Machine-learning estimates, not calculations

## P-6m2 NbN(10-11) on P63/mmc V2AlC(0001)
ML-r2SCAN+rVV10 results
work of interfacial separation: 4.13 J m-2

## tetragonal V<sub>3</sub>B<sub>2</sub>(110)/cubic VH<sub>2</sub>(111) interface
ML-r2SCAN+rVV10 results
work of interfacial separation: 4.24 J m-2

## perovskite LaRhO<sub>3</sub>(001)/cubic SrTiO<sub>3</sub>(110) interface
ML-r2SCAN+rVV10 results
work of interfacial separation: 3.09 J m-2

## tetragonal MnIr(112)/trigonal Li<sub>2</sub>CeP<sub>2</sub>(10-11) interface
ML-r2SCAN+rVV10 results
remark: this method failed a lab check: work of separation
work of interfacial separation: 2.29 J m-2

## Be(0001) on Mg-ended MgB2(0001) (aluminium diboride structure)
ML-r2SCAN+rVV10 results
remark: this method has passed no lab check, and failed one on pairs that react
work of separation (WoS): 2.41 J m-2

## Fm-3m TaN(100) on Im-3m W(111)
ML-r2SCAN+rVV10 results
work of interfacial separation: 4.22 J m-2

## Ta(110) on ZrSi(210) (FeB structure)
ML-r2SCAN+rVV10 results
remark: this method has passed no lab check, and failed one on pairs that react
work of separation (WoS): 3.74 J m-2

## cubic Mo<sub>3</sub>Ge(100)/rock-salt NaI(110) interface
ML-r2SCAN+rVV10 results
remark: this method failed a lab check: work of separation
work of interfacial separation: 0.73 J m-2

## I4/mmm Pt2Si(112) on Cmc21 ZrGeTe4(010)
ML-r2SCAN+rVV10 results
remark: this method failed a lab check: work of separation
work of interfacial separation: 0.83 J m-2

## CsCl-type TmTl(111)/cubic MgSe(100) interface
ML-r2SCAN+rVV10 results
remark: this method failed a lab check: work of separation
work of interfacial separation: 0.99 J m-2

## tetragonal Co<sub>2</sub>B(101)/tetragonal CuInS<sub>2</sub>(101) interface
ML-r2SCAN+rVV10 results
remark: this method failed a lab check: work of separation
work of interfacial separation: 1.73 J m-2

## tetragonal SrMoO<sub>4</sub>(001)/tetragonal CuBSe<sub>2</sub>(101) interface
ML-r2SCAN+rVV10 results
work of interfacial separation: 0.66 J m-2

## cubic TbHg(111)/tetragonal TiAl(001) interface
ML-r2SCAN+rVV10 results
work of interfacial separation: 3.03 J m-2

## B<sub>27</sub>-TiB(001)/cubic YN(100) interface
ML-r2SCAN+rVV10 results
remark: this method failed a lab check: work of separation
work of interfacial separation: 1.87 J m-2

## Fm-3m Rh(100) on R-3m Y2C(0001)
ML-r2SCAN+rVV10 results
work of interfacial separation: 4.17 J m-2

## P42/mnm MgF2(100) on C2/m Ga4GeO8(001)
ML-r2SCAN+rVV10 results
work of interfacial separation: 1.13 J m-2